# Neural-network predictions for known or invented materials

- Sr4S3 in P4/mmm, #123: ML-r²SCAN energy of formation -2.07 eV per atom